Y2PtCu3Ge4 [P-4m2, No. 115] | ML-r2SCAN | least unscreened plasma energy over polarisations: 4.21 eV
Ca3S2In3 [P-62m] | ML-r2SCAN | least unscreened plasma energy over polarisations: 2.14 eV
S2NiAgP2 [P-6m2, No. 187] | ML-r2SCAN | least unscreened plasma energy over polarisations: 1.68 eV
Y8TaNbB2S4 [I4/mmm, No. 139] | ML-r2SCAN | least unscreened plasma energy over polarisations: 1.66 eV